# Estimates from a network trained on simulations for materials that may not exist

Q: What does ML-DFT-r2SCAN give for Pb3Tc on amorphous HfO2 (remark: a learned potential made the glass)?
A: The work of adhesion W_ad for rigid separation is 0.26 J m⁻².

Q: What does ML-DFT-r2SCAN give for Re3W on amorphous HfO2 (remark: a learned potential made the glass)?
A: The work of adhesion W_ad for rigid separation is 2.85 J m⁻².

Q: What does ML-DFT-r2SCAN give for Ni3Sr on amorphous Al2O3 (remark: a learned potential made the glass)?
A: The work of adhesion W_ad for rigid separation is 1.78 J m⁻².

Task: estimate the ML-DFT-r2SCAN result for crystalline HfMo on amorphous ZrO2, with 4.5 interfacial O atoms per nm² (remark: a learned potential made the glass).
Answer: work of adhesion W_ad for rigid separation 3.93 J m⁻²

Q: What does ML-DFT-r2SCAN give for Sr3Ti on amorphous ZrO2 (remark: a learned potential made the glass)?
A: The work of adhesion W_ad for rigid separation is 3.38 J m⁻².

Q: What does ML-DFT-r2SCAN give for crystalline NbZr on amorphous SiO2 (remark: a learned potential made the glass)?
A: The work of adhesion W_ad for rigid separation is 2.97 J m⁻².

Task: estimate the ML-DFT-r2SCAN result for Nb3Re on amorphous ZrO2 (remark: a learned potential made the glass).
Answer: work of adhesion W_ad for rigid separation 3.36 J m⁻²

Q: What does ML-DFT-r2SCAN give for crystalline Zr3ScN4 on amorphous HfO2, with 4.5 interfacial O atoms per nm² (remark: a learned potential made the glass)?
A: The work of adhesion W_ad for rigid separation is 4.90 J m⁻².

Q: What does ML-DFT-r2SCAN give for Fe3In on amorphous HfO2 (remark: a learned potential made the glass)?
A: The work of adhesion W_ad for rigid separation is 0.61 J m⁻².

Task: estimate the ML-DFT-r2SCAN result for crystalline Sc3Zr on amorphous ZrO2, with 2 interfacial O atoms per nm² (remark: a learned potential made the glass).
Answer: work of adhesion W_ad for rigid separation 4.91 J m⁻²

Task: estimate the ML-DFT-r2SCAN result for AlC on amorphous HfO2 (remark: a learned potential made the glass).
Answer: work of adhesion W_ad for rigid separation 2.83 J m⁻²

Task: estimate the ML-DFT-r2SCAN result for LaTa on amorphous HfSiO4 (remark: a learned potential made the glass).
Answer: work of adhesion W_ad for rigid separation 2.26 J m⁻²